1. cryolite-type Na<sub>3</sub>NiF<sub>6</sub>: ML-r²SCAN+U shear modulus μ 25.4 GPa
2. OsAl<sub>2</sub>(001)/BaO(100) heterointerface, coincidence cell 2: ML-r²SCAN+rVV10 with HSE06 band edges VBO (OsAl<sub>2</sub> relative to BaO) 2.56 eV
3. Ta<sub>2</sub>Te<sub>2</sub>O<sub>9</sub> (R-3c), O monovacancy (V<sub>O</sub>), optimal growth conditions for forming the defect: ML-r²SCAN with HSE06 band edges (remark: further charges may be stable) defect formation energy E^f for a mid-gap Fermi level 1.37 eV
4. PtSn3S8 (P-3m1): ML-rev-vdW-DF2 formation enthalpy -0.42 eV/atom
5. Cu<sub>5</sub>Sb<sub>12</sub>Au<sub>15</sub> (P4/mmm): ML-PBEsol electron-phonon resistivity at 300 K 21.9 micro-ohm cm
6. Th4CrSi3 (I4/mcm), (111) surface: ML-r2SCAN work function φ 3.31 eV
7. Ta<sub>8</sub>C<sub>7</sub> (I4/mmm): ML-r2SCAN K<sub>0</sub> 311 GPa
8. Al(111)/1L-PtSe<sub>2</sub>: ML-r²SCAN+rVV10 unrelaxed separation energy per unit area 0.68 J/m²
9. alpha-Li<sub>2</sub>MnSnS<sub>4</sub>(100) slab, from the bulk band edges: ML-r2SCAN IP 6.26 eV
10. amorphous Sn<sub>0.59</sub>Zn<sub>0.34</sub>Ge<sub>0.07</sub>O<sub>1.66</sub>: ML-r²SCAN+rVV10 (remark: a learned potential made the glass) formation energy relative to the pure elements -1.70 eV/atom
11. AlP(110)/monoclinic BiVO<sub>4</sub>(010) heterointerface: ML-r²SCAN+rVV10 with HSE06 band edges VBO (AlP relative to BiVO<sub>4</sub>) 1.82 eV
12. KLuMg6S4O4 (P-1), at 300 K: ML-r²SCAN+rVV10 κ<sub>lat</sub> without phonon-isotope scattering 4.3 W/mK
13. ordered Cs<sub>2</sub>Te<sub>0.5</sub>S<sub>0.5</sub> (P4/mmm): ML-r²SCAN+rVV10 estimated band gap E<sub>g</sub> 2.06 eV
14. amorphous Zr53Ti17Ta16Si14 oxide: ML-r²SCAN+rVV10 (remark: a learned potential made the glass) mass density 5.26 g/cc
15. ZrO<sub>2</sub>–crystalline Ru<sub>3</sub>W interface: ML-r2SCAN (remark: a learned potential made the glass) unrelaxed interfacial separation energy per unit area 2.26 J/m²
16. Hf6Ge6MoN18 (P1), (001) surface: ML-r2SCAN IP 5.77 eV